Estimates for ideal, clean interfaces

| Compound | Theory | Remark | Work of separation W_sep [J/m²] |
|---|---|---|---|
| TiW(110) [bcc (110)] on Rh(110) | ML-estimated r²SCAN+rVV10 | - | 6.21 |
| TaS2(0001) on LaCu2(0001) | ML-estimated r²SCAN+rVV10 | - | 2.46 |
| Pm-3m HfRu(110) on Fmmm Cs2P3(001) | ML-estimated r²SCAN+rVV10 | this method failed a lab check: work of separation | 0.51 |
| NbAs(103) on ThTe(100) | ML-estimated r²SCAN+rVV10 | - | 3.22 |
| PbS(110) on KTbS2(10-14) | ML-estimated r²SCAN+rVV10 | - | 0.51 |
| ilmenite-type CaSnO3(01-12) on AlGaN2(010) [wurtzite (10-10)] | ML-estimated r²SCAN+rVV10 | - | 1.31 |
| hexagonal NbN(10-10) on CuNbO3(021) | ML-estimated r²SCAN+rVV10 | this method failed a lab check: work of separation | 1.15 |
| Mo(100) on Sc2Si2O7(010) | ML-estimated r²SCAN+rVV10 | this method failed a lab check: work of separation | 1.89 |
| LuMg(110) on NiSb2(010) | ML-estimated r²SCAN+rVV10 | - | 2.48 |
| Ti2AlC(0001) on Ta2N(10-10) | ML-estimated r²SCAN+rVV10 | - | 4.23 |
| P42/mnm NiF2(100) on C2/c CaAl4O7(100) | ML-estimated r²SCAN+rVV10 | - | 0.82 |
| fcc Co(110) on TiS2(0001) | ML-estimated r²SCAN+rVV10 | this method failed a lab check: work of separation | 1.7 |
| In(110) on MgBe2N2(10-11) | ML-estimated r²SCAN+rVV10 | this method failed a lab check: work of separation | 0.38 |
| LaOCl(001) on MnO2(100) | ML-estimated r²SCAN+rVV10 | - | 0.35 |
| Fm-3m KI(100) on Pnnm RuP2(010) | ML-estimated r²SCAN+rVV10 | - | 0.41 |
| C2/m NbSb2(10-1) on C2/m Ni3Sn4(20-1) | ML-estimated r²SCAN+rVV10 | - | 1.36 |